A fitted model's guesses for possibly hypothetical materials (not first-principles results):

compound; space group; method; highest phonon frequency [cm-1]
MgHgS2; P3m1; ML-DFT-r2SCAN; 377
CsYMnBr6; P312; ML-r2SCAN+U+rVV10; 226